{"compound": "C2H3RbS3", "space_group": "P2_1/c, monoclinic", "system": "(001) slab, from the bulk band edges", "method": "ML-HSE06", "electron affinity [eV]": 2.41}